cubic ZrTaMn₄ in F-43m, No. 216 was studied in ML-r2SCAN meta-GGA, where its interband ε2 (5 eV) equals 10.7. Within ML-r2SCAN meta-GGA, tetragonal MoBe₂Ge in P4₂/mmc, No. 131 is found to have an interband ε2 (5 eV) of 13.8. Within ML-r2SCAN meta-GGA, Sc2GaN in R-3m is found to have an interband ε2 (5 eV) of 7.77. Within ML-r2SCAN meta-GGA, Mg17Si12 in I-43m is found to have an interband ε2 (5 eV) of 4.67. Within ML-r2SCAN meta-GGA, La2Zn3C5 in Ibam is found to have an interband ε2 (5 eV) of 7.17. Sr2Pt7Al12 in P-6 was studied in ML-r2SCAN meta-GGA, where its interband ε2 (5 eV) equals 7.16. Within ML-r2SCAN meta-GGA, rhombohedral MgIn₃Ga₃ in R-3, No. 148 is found to have an interband ε2 (5 eV) of 1.11. Within ML-r2SCAN meta-GGA, La2NbBe5Pt2 in P4/mbm is found to have an interband ε2 (5 eV) of 8.6. Within ML-r2SCAN meta-GGA, Sr2In3Ga9Sn12Pt4 in P-4m2 is found to have an interband ε2 (5 eV) of 5.58. Within ML-r2SCAN meta-GGA, TaGaIn2 in P4/mmm is found to have an interband ε2 (5 eV) of 13.6. orthorhombic Hf₃IrN in Cmcm, No. 63 was studied in ML-r2SCAN meta-GGA, where its interband ε2 (5 eV) equals 9.8. orthorhombic Ti₂Mn₁₁Co₆Ge₈N in Pmmn, No. 59 was studied in ML-r2SCAN meta-GGA, where its interband ε2 (5 eV) equals 9.5. Within ML-r2SCAN meta-GGA, tetragonal ZnV₃W₄ in P4/mmm, No. 123 is found to have an interband ε2 (5 eV) of 17.6. trigonal Sr₂PdIn₆ in P-3m1, No. 164 was studied in ML-r2SCAN meta-GGA, where its interband ε2 (5 eV) equals 4.21. CrMg in P63/mmc was studied in ML-r2SCAN meta-GGA, where its interband ε2 (5 eV) equals 5.19. rhombohedral Sr₂Ag₆GaSe in R-3m, No. 166 was studied in ML-r2SCAN meta-GGA, where its interband ε2 (5 eV) equals 4.03. tetragonal Hf₉In₂Ga in P4/mmm, No. 123 was studied in ML-r2SCAN meta-GGA, where its interband ε2 (5 eV) equals 7.54. rhombohedral InSi₄Ag₁₈Sn in R3m, No. 160 was studied in ML-r2SCAN meta-GGA, where its interband ε2 (5 eV) equals 4.46. Within ML-r2SCAN meta-GGA, cubic IrPd₄Al₅ in Im-3m, No. 229 is found to have an interband ε2 (5 eV) of 5.88. monoclinic Zn₃Zr₂Si₄ in C2/m, No. 12 was studied in ML-r2SCAN meta-GGA, where its interband ε2 (5 eV) equals 12.4. TaPtCu in Cmmm was studied in ML-r2SCAN meta-GGA, where its interband ε2 (5 eV) equals 11.5. hexagonal Y₂PtGa₃ in P6₃/mmc, No. 194 was studied in ML-r2SCAN meta-GGA, where its interband ε2 (5 eV) equals 9.7. Within ML-r2SCAN meta-GGA, Mg2TaPt9 in P4/mmm is found to have an interband ε2 (5 eV) of 6.74. tetragonal SrCu₄In₂ in I4/mmm, No. 139 was studied in ML-r2SCAN meta-GGA, where its interband ε2 (5 eV) equals 4.87. Within ML-r2SCAN meta-GGA, tetragonal MoRh₆Pd in P4/mmm, No. 123 is found to have an interband ε2 (5 eV) of 5.26. orthorhombic ZrTi₃ in Pmmn, No. 59 was studied in ML-r2SCAN meta-GGA, where its interband ε2 (5 eV) equals 7.63. Hf2Zn4Si3Ge in Cmcm was studied in ML-r2SCAN meta-GGA, where its interband ε2 (5 eV) equals 10.8. Within ML-r2SCAN meta-GGA, orthorhombic TaBe₂Zn₆I₃ in Pmma, No. 51 is found to have an interband ε2 (5 eV) of 6.94. Within ML-r2SCAN meta-GGA, orthorhombic Ru₃PdAl₄ in Pmmm, No. 47 is found to have an interband ε2 (5 eV) of 5.70. cubic Y₂CuAg in Fm-3m, No. 225 was studied in ML-r2SCAN meta-GGA, where its interband ε2 (5 eV) equals 6.58. cubic PaGa₄P₁₂ in Im-3, No. 204 was studied in ML-r2SCAN meta-GGA, where its interband ε2 (5 eV) equals 15.2. orthorhombic Ta₂Nb₃Re₄Pd₃Rh₆ in Pmma, No. 51 was studied in ML-r2SCAN meta-GGA, where its interband ε2 (5 eV) equals 12.8.